Machine-learning estimates, not calculations

compound  symmetry  system  functional  binding energy in the neutral charge state [eV]
alpha-Al2O3  R-3c  Se at a site normally held by O and one Ni atom in an interstitial position side by side  ML-estimated HSE06  0.49